However they are worded, all statements below give machine-learned estimates of the named method's results, not calculations or measurements. Some random noise has been added.

The ML-predicted r2SCAN data give the interfacial work of separation (both surfaces relaxed, impurity retained by the one that binds it more strongly) for the Ir(001)/bismite-type Bi2O3(010) junction incorporating C at 0.31 monolayer coverage (remark: not checked against measurements) as 0.6 J/m2.
Estimated relaxed interfacial work of separation for Nb(110) in contact with Ta-ended TaN(0001) (tungsten carbide structure) across an interface containing a sheet density of 5.2e14 H atoms per cm² (remark: not checked against measurements) (ML-predicted r2SCAN): 4.3 J/m2.
For the pair binding energy (neutral charge states, negative if unbound) for Ag at a site normally held by C with an extra S atom between lattice sites as its nearest neighbour in C, the ML-predicted HSE06 value is 2.5 eV.
Using ML-predicted r2SCAN, we find that the interfacial segregation energy for the Co_i defect at the junction of HfSi and SiGe(001) (remark: an idealized interface) is -3.15 eV.
For the nearest-neighbour pair of a single Ru interstitial and P at a site normally held by O in anatase TiO2, the binding energy (drop in energy from two distant neutral defects to one neutral pair) expected from ML-predicted HSE06 is 2.9 eV.
The predicted relaxed interfacial work of separation for the Mo(110)/rock salt-type ZrN(110) stack with 11.3 F atoms per square nanometre between the layers (remark: this method has passed no lab check, and failed one on pairs that react), using ML-predicted r2SCAN+rVV10, is 0.7 J/m².
The table lists the ML-predicted r2SCAN+rVV10 interfacial work of separation (both surfaces relaxed, impurity retained by the one that binds it more strongly) for the Sr(001)/orthorhombic perovskite-type LaScO3(100) junction incorporating Cr at a coverage of 2.12 ML (remark: this method failed a lab check: a work of adhesion's change between two substrates) as 1.4 J/m².
The total binding energy (neutral cluster relative to all its separate neutral parts, positive if bound) for a monovacancy with two Mg and one Sn substituted in its first shell in Ge, according to ML-predicted HSE06, is 3.0 eV.
System: one Zn atom in an interstitial position located at the Si(001)/EuSi2 boundary (remark: an idealized interface); functional: ML-predicted r2SCAN; solute segregation energy (energy with the dopant at its preferred interface site less that with it in the semiconductor): -2.1 eV.
Using ML-predicted HSE06, we find that the pair binding strength (energy by which the neutral pair lies below its separate neutral constituents) for the 1NN complex of the Nb interstitial with a single vacancy in Si (Fd-3m) is 2.6 eV.
Turning to the nearest-neighbour pair of the Sr-on-Ga substitution and C at a site normally held by Ga in β-Ga2O3, the ML-predicted HSE06 binding energy (neutral pair relative to its separate neutral parts, positive if bound) amounts to about 4.1 eV.
The table lists the ML-predicted r2SCAN relaxed interfacial work of separation for In(101) deposited over H at an areal density of 4.9 nm^-2 on lithium niobate-type LiNbO3(11-20) (remark: not checked against measurements) as about 0.6 J/m².
ML-predicted HSE06 | fluorite CaF2 containing the Pt_i defect and an interstitial B atom as nearest neighbours | binding energy (drop in energy from two distant neutral defects to one neutral pair) | 4.0 eV
The ML-predicted r2SCAN number for the segregation energy of a substitutional Sn atom at the plane of contact between amorphous Hf0.7Ga0.3O1.85 and SiGe3(001) (remark: an idealized interface; a learned potential made the glass) is about 0.0 eV.
